1. fcc elemental gallium, Co in dilute solid solution: ML-r²SCAN heat of solution from its element 0.17 eV
2. trigonal MgCl2(0001)/rhombohedral Ba3As2O8(0001) heterostructure: ML-r2SCAN+rVV10 with HSE06 band edges valence offset (film less substrate) -3.38 eV
3. crystalline MoTi–a-HfSiO4 interface, interfacial oxygen 4.5 nm⁻²: ML-r²SCAN (remark: a learned potential made the glass) unrelaxed work of separation 2.12 J/m²
4. Mg2AlVO6 (space group R3, #146), at 300 kelvin: ML-r²SCAN isotopically pure lattice thermal conductivity 7.2 W/(m K)
5. amorphous Ga63La25Sn12 oxide: ML-r²SCAN (remark: a learned potential made the glass) static dielectric constant 15.1
6. Ta2Se/ML BiOBr contact: ML-r2SCAN+rVV10 with HSE06 band edges (remark: this method failed a lab check) electron barrier -0.41 eV
7. V4Ir(211) (space group I4/m, #87): ML-r²SCAN work function 4.05 eV
8. AsPC2S6 (space group Fmmm): ML-r²SCAN static dielectric constant 6.7